Surrogate-model predictions

## Fm-3m InTe(111) on Fd-3m Si(111)
ML-estimated r²SCAN+rVV10 results
remark: this method failed a lab check: work of separation
interfacial work of separation: 1.66 J m⁻²

## Pd7Se4(010) on Sr4As2O(001)
ML-estimated r²SCAN+rVV10 results
remark: this method failed a lab check: work of separation
interfacial work of separation: 1.82 J m⁻²

## MoSi2(101) on LaTe(100)
ML-estimated r²SCAN+rVV10 results
interfacial work of separation: 1.7 J m⁻²

## YNi2(110) on Sr3BiN(110)
ML-estimated r²SCAN+rVV10 results
remark: this method failed a lab check: work of separation
interfacial work of separation: 2.01 J m⁻²

## PtGe2(101) on Ti3AlC(100)
ML-estimated r²SCAN+rVV10 results
interfacial work of separation: 2.74 J m⁻²

## hexagonal MoTe2(0001) on KHoS2(10-11)
ML-estimated r²SCAN+rVV10 results
interfacial work of separation: 0.22 J m⁻²

## Ni2Si(101) on NiF2(110)
ML-estimated r²SCAN+rVV10 results
remark: this method failed a lab check: work of separation
interfacial work of separation: 1.06 J m⁻²

## ThTe(110) on KErTe2(10-14)
ML-estimated r²SCAN+rVV10 results
remark: this method failed a lab check: work of separation
interfacial work of separation: 0.86 J m⁻²

## Fm-3m ZrC(100) on Pm-3m LaPb3(100)
ML-estimated r²SCAN+rVV10 results
interfacial work of separation: 1.49 J m⁻²

## WP2(021) on NaN3(01-12)
ML-estimated r²SCAN+rVV10 results
remark: this method failed a lab check: work of separation
interfacial work of separation: 0.32 J m⁻²

## Fm-3m Pb(100) on Pm-3m PrCd(100)
ML-estimated r²SCAN+rVV10 results
interfacial work of separation: 1.72 J m⁻²

## Zr2InN(0001) on ε-GaSe(0001)
ML-estimated r²SCAN+rVV10 results
remark: this method failed a lab check: work of separation
interfacial work of separation: 1.59 J m⁻²

## Al(111) on FeNi(001)
ML-estimated r²SCAN+rVV10 results
interfacial work of separation: 3.75 J m⁻²

## LaMg3(100) on LaBi(100)
ML-estimated r²SCAN+rVV10 results
interfacial work of separation: 1.19 J m⁻²

## Xe(100) on Ag2BaGeS4(001)
ML-estimated r²SCAN+rVV10 results
interfacial work of separation: 0.17 J m⁻²

## Li2Se(110) on As2S3(010)
ML-estimated r²SCAN+rVV10 results
interfacial work of separation: 0.42 J m⁻²